Compound	Space group	System	Method	Remark	Result
La0.5Bi0.5Sc0.5In0.5O3/BaxPb1−xSnO3 (x = 0.5) on Ba0.5Pb0.5SnO3(001)	-	-	an ML model of a dielectric-dependent hybrid + SOC	this method failed a lab check	electron barrier from the first layer into the second -1.8 eV
amorphous SmPrO3 on monolayer MoS2	-	-	ML-r2SCAN with hybrid band edges	a learned potential made the glass; this method failed a lab check; 4f levels left out	electron barrier 3.4 eV
triclinic C9H8O4S	P-1, triclinic	antisite O on the H sublattice (O_H), under the most favorable growth conditions for the defect	ML-r2SCAN with HSE06 band edges	further charges may be stable	formation energy with Fermi level in mid gap 1.1 eV
orthorhombic strontium uranium oxide (Sr2U2O7)	Imma, orthorhombic	-	ML-r2SCAN+rVV10	-	shear modulus 62 GPa